Crystal	Symmetry	Functional	Bulk modulus B [GPa]
CsH<sub>3</sub>Li<sub>2</sub>O<sub>10</sub>S<sub>2</sub>	#2	ML-r2SCAN meta-GGA	24